At the ML-DFT-r2SCAN level, amorphous Ta52As48 oxynitride with 9% N (remark: a learned potential made the glass) shows an estimated gap with tail states of 3.01 eV.
According to ML-r2SCAN+D3, a-Te76Ga12Sb8Ge4 (remark: a learned potential made the glass) has an estimated gap without tail states of 0.92 eV.
According to ML-DFT-r2SCAN, amorphous Si97Sc3 oxynitride with 17% N (remark: a learned potential made the glass) has an estimated gap with tail states of 3.71 eV.
According to ML-DFT-HSE06, amorphous As86Ti14 oxynitride with 21% N (remark: a learned potential made the glass) has an estimated gap with tail states of 3.08 eV.
According to ML-r2SCAN+D3, amorphous Ge21Si7Se57Te15 (remark: a learned potential made the glass) has an estimated gap without tail states of 1.55 eV.
At the ML-DFT-r2SCAN level, a-Ti0.95Y0.05O1.14N0.56 (remark: a learned potential made the glass) shows an estimated gap with tail states of 2.01 eV.
At the ML-DFT-HSE06 level, amorphous Al58Mg26Si9Ti7 oxide (remark: a learned potential made the glass) shows an estimated gap with tail states of 4.67 eV.
According to ML-DFT-HSE06, amorphous Ge17As14Si9S60 (remark: a learned potential made the glass) has an estimated gap without tail states of 2.89 eV.
At the ML-DFT-HSE06 level, a-Se62As31Si7 (remark: a learned potential made the glass) shows an estimated gap without tail states of 2.36 eV.
According to ML-DFT-HSE06, a-Se45Sb34S15Si6 (remark: a learned potential made the glass) has an estimated gap without tail states of 2.13 eV.
According to ML-DFT-r2SCAN, amorphous Si72Y28 oxynitride with 29% N (remark: a learned potential made the glass) has an estimated gap with tail states of 3.67 eV.
According to ML-DFT-HSE06, amorphous Si61Sc29Mg10 oxide (remark: a learned potential made the glass) has an estimated gap with tail states of 5.60 eV.
At the ML-DFT-HSE06 level, a-Te69Si21As10 (remark: a learned potential made the glass) shows an estimated gap without tail states of 1.56 eV.
According to ML-DFT-HSE06, amorphous As60La21Al19 oxide (remark: a learned potential made the glass) has an estimated gap with tail states of 4.92 eV.
At the ML-r2SCAN+D3 level, a-S47As27Sn26 (remark: a learned potential made the glass) shows an estimated gap without tail states of 1.54 eV.
At the ML-DFT-r2SCAN level, amorphous La2O3-doped SiO2 (7.5 mol% La2O3) (remark: a learned potential made the glass) shows an estimated gap with tail states of 4.60 eV.
At the ML-DFT-r2SCAN level, a-Si0.95Ta0.05O1.42N0.4 (remark: a learned potential made the glass) shows an estimated gap with tail states of 2.93 eV.
At the ML-DFT-HSE06 level, a-Si0.81Al0.19O0.99N0.61 (remark: a learned potential made the glass) shows an estimated gap with tail states of 4.69 eV.
According to ML-DFT-r2SCAN, a-La0.46Si0.36Sr0.1Y0.08O1.29N0.23 (remark: a learned potential made the glass) has an estimated gap with tail states of 3.40 eV.
At the ML-DFT-HSE06 level, a-Si0.72Al0.28O1.03N0.55 (remark: a learned potential made the glass) shows an estimated gap with tail states of 4.67 eV.
At the ML-DFT-r2SCAN level, a-Si0.74La0.26O1.34N0.36 (remark: a learned potential made the glass) shows an estimated gap with tail states of 3.52 eV.
At the ML-DFT-HSE06 level, amorphous Si84Mg9Ta7 oxide (remark: a learned potential made the glass) shows an estimated gap with tail states of 5.30 eV.
At the ML-r2SCAN+D3 level, amorphous Te21As13S66 (remark: a learned potential made the glass) shows an estimated gap without tail states of 1.55 eV.
At the ML-DFT-HSE06 level, a-Ge0.94La0.06O1.64N0.22 (remark: a learned potential made the glass) shows an estimated gap with tail states of 3.91 eV.